# Approximate values from a learned model for possibly hypothetical materials (not simulated directly)

ML-r2SCAN predicts that Zr3As (space group I4/mmm) has a N(EF) of 0.73 per eV per atom.
ML-r2SCAN gives AlZrPt (space group P4/nmm) a N(EF) of 0.648 per eV per atom.
ML-r2SCAN+rVV10 gives PdPt2Sb2 (space group R-3m) a N(EF) of 0.362 per eV per atom.
ML-r2SCAN+rVV10 predicts that VMo3O2Na6 (space group P-6m2) has a N(EF) of 0.332 per eV per atom.